Machine-learning estimates for real and hypothetical materials

Calculations on RuGa on CdZnTe2(001) with ML-r²SCAN with HSE06 band edges (remark: this method failed a lab check) yield a Schottky barrier Φn of 0.81 eV.
Calculations on selenium-site carbon in ordered ZnTe0.5Se0.5 (I-42d) with ML-r²SCAN+rVV10 with HSE06 band edges (remark: further charges may be stable) yield a transition level ε(−1/0) measured from the VBM of 0.34 eV.
Calculations on the platinum gallium germanide PtGa4Ge (C2/m) with ML-r²SCAN yield a predicted band gap of 0.00 eV.
With ML-r²SCAN+rVV10, we obtain for amorphous Sn67Zr23Al10 oxide (remark: a learned potential made the glass) a Young's modulus of 133 GPa.
Calculations on a (100) slab of barium tin oxide BaSnO2 (P2_1/c) (from the bulk band edges) with ML-r²SCAN yield an ionization energy of 4.88 eV.
With ML-r²SCAN+D3, we obtain for a-S0.63As0.29Ga0.08 (remark: a learned potential made the glass) a predicted band gap excluding tail states of 1.84 eV.
With ML-r²SCAN and r²SCAN+rVV10, we obtain for Cs5Li5InBiS8 (P2_1) an εs of 9.8.
With ML-r²SCAN, we obtain for orthorhombic perovskite DyNiO3(111) an E_vac − EF of 5.91 eV.
With ML-r²SCAN+rVV10, we obtain for CaTh2SnP2Pd5 (P1) a predicted band gap of 0.00 eV.
With ML-HSE06, we obtain for sulfur-site fluorine in Na2Ho2Si3S10 (P-1) (remark: further charges may be stable; 4f levels left out) a transition level ε(0/+1) measured from the VBM of 2.77 eV.
With ML-r²SCAN+rVV10, we obtain for gamma-CaCl2·4H2O a mh* of 5.9 mₑ.
Calculations on a dilute Si solute in alpha-Ta with ML-r²SCAN yield a heat of solution with respect to the pure elemental solute of -0.68 eV.
With ML-r²SCAN, we obtain for LiRaBS3 (P2_1/c) an ion-clamped dielectric constant (r²SCAN) of 4.26.
With ML-r²SCAN with HSE06 band edges, we obtain for vanadium-site tantalum in calcium vanadium oxide Ca2V2O7 (C2/m) (under the most favorable growth conditions for the defect) (remark: further charges may be stable) an E_form (EF at midgap) of 0.77 eV.
Calculations on diamond (001) with a triiron silicide overlayer with ML-r²SCAN yield an interfacial energy of 4.56 J/m^2.
Calculations on a-Ni0.75La0.14B0.11 with ML-r²SCAN (remark: a learned potential made the glass) yield a formation energy E_f of -0.15 eV atom⁻¹.
With ML-r²SCAN+rVV10 with HSE06 band edges, we obtain for Fd-3m TiW(110) [bcc (110)] on Pm-3m Ca3PN(100), fit 3 (remark: this method failed a lab check) a Schottky barrier Φn of 0.78 eV.
With ML-r²SCAN+rVV10, we obtain for C10H12ClOs3O (P-1) a bulk modulus B of 16.9 GPa.
With ML-r²SCAN, we obtain for a (11-2) slab of Y-Ag-Zn compound Y3Ag4Zn2 (C2/m) an E_vac − EF of 3.53 eV.
Calculations on ordered Rb0.75Li0.25Ge(001) (Pnma) with ML-r²SCAN yield an ionization energy of 2.28 eV.
With ML-r²SCAN, we obtain for the zirconium niobium boride ZrNbB4 (P6/mmm) a rigidity modulus of 233 GPa.
Calculations on a-Ti0.53Te0.4Zr0.07Ox with ML-r²SCAN+rVV10 (remark: a learned potential made the glass) yield a formation energy E_f of -2.43 eV atom⁻¹.
With ML-r²SCAN, we obtain for Zn4PS2Br (Pmn2_1) a predicted band gap of 2.35 eV.
With ML-HSE06, we obtain for fluorine-site oxygen in CaSrAsF (P4/nmm) (remark: further charges may be stable) a transition level ε(−1/0) measured from the VBM of 0.05 eV.
With ML-r²SCAN+rVV10, we obtain for Bi and Ge on each other's sites in GeBi4Te7 (P-3m1) (charge: 0) a formation energy of a close antisite pair of 0.02 eV.
Calculations on SiSnBi (P4/nmm) with ML-r²SCAN+rVV10 yield a rigidity modulus of 19.6 GPa.
With ML-HSE06, we obtain for arsenic-site sulfur in calcium arsenide CaAs (P-62m) (remark: further charges may be stable) a transition level ε(0/+1) measured from the VBM of 0.08 eV.
With ML-HSE06, we obtain for Th3GeO4 (R32) a predicted band gap of 0.89 eV.
With ML-r²SCAN+rVV10, we obtain for the strontium bismuth telluride Sr2BiTe (Cmcm) a bare plasma frequency ωpl of 2.22 eV.
With ML-r²SCAN+rVV10 with HSE06 band edges, we obtain for Fddd TiSi2(001) on R-3c Ga2O3(0001) (remark: this method failed a lab check) a Schottky barrier Φn of 0.73 eV.
Calculations on PtSb (10-11) on a zinc oxide (0001)A substrate with ML-r²SCAN+rVV10 with HSE06 band edges (remark: this method failed a lab check) yield a Schottky barrier Φn of 0.32 eV.
Calculations on the sodium iridium oxide Na6IrO6 (R-3) with ML-r²SCAN yield a formation energy per atom of -1.43 eV atom⁻¹.